# Properties predicted by machine learning for real and hypothetical materials (not first-principles results)

We ran ML-r²SCAN on non-crystalline Si–W–O–N (21.4 at.% Si, 11 at.% W, 50.6 at.% O and 16.9 at.% N) (remark: a learned potential made the glass) and found that its εs is 7.28.
We ran ML-r²SCAN on amorphous In62Zr20Si18 oxide (remark: a learned potential made the glass) and found that its εs is 15.1.
When non-crystalline Si–Bi–Hf–O (24.4 at.% Si, 6.5 at.% Bi, 3.4 at.% Hf and 65.6 at.% O) is calculated with ML-r²SCAN (remark: a learned potential made the glass), the εs is 6.97.
We ran ML-r²SCAN on non-crystalline Zr–La–Lu–Y–O (14.5 at.% Zr, 12.2 at.% La, 6.3 at.% Lu, 4.1 at.% Y and 62.9 at.% O) (remark: a learned potential made the glass) and found that its εs is 22.2.
When non-crystalline B–Al–O–N (25.6 at.% B, 17.1 at.% Al, 44.2 at.% O and 13.2 at.% N) is calculated with ML-r²SCAN (remark: a learned potential made the glass), the εs is 6.04.
We ran ML-r²SCAN on non-crystalline Ta–Si–O (23.3 at.% Ta, 6.2 at.% Si and 70.5 at.% O) (remark: a learned potential made the glass) and found that its εs is 14.1.
When amorphous B53Hf37Ti10 oxide is calculated with ML-r²SCAN (remark: a learned potential made the glass), the εs is 10.3.
When amorphous As22Ge13Se39Te26 is calculated with ML-r²SCAN (remark: a learned potential made the glass), the εs is 13.6.
We ran ML-r²SCAN on amorphous Si68Ca32 oxynitride with 25% N (remark: a learned potential made the glass) and found that its εs is 8.4.
When amorphous Hf56Zr21Cu13Ta10 oxide is calculated with ML-r²SCAN (remark: a learned potential made the glass), the εs is 20.3.
We ran ML-r²SCAN on amorphous Sb5Se85Te10 (remark: a learned potential made the glass) and found that its εs is 12.5.
When non-crystalline Hf–Al–Si–O (13.4 at.% Hf, 11.3 at.% Al, 10.6 at.% Si and 64.8 at.% O) is calculated with ML-r²SCAN (remark: a learned potential made the glass), the εs is 10.1.
We ran ML-r²SCAN on amorphous Al67Ba33 (remark: a learned potential made the glass) and found that its εs is 15.2.
We ran ML-r²SCAN on non-crystalline GeSeS (atomic ratio Ge:Se:S = 20:53:27) (remark: a learned potential made the glass) and found that its εs is 6.69.
When non-crystalline SnAsTeSe (atomic ratio Sn:As:Te:Se = 21:22:7:50) is calculated with ML-r²SCAN (remark: a learned potential made the glass), the εs is 21.7.
When non-crystalline Zr–La–O (31.6 at.% Zr, 2 at.% La and 66.3 at.% O) is calculated with ML-r²SCAN (remark: a learned potential made the glass), the εs is 24.4.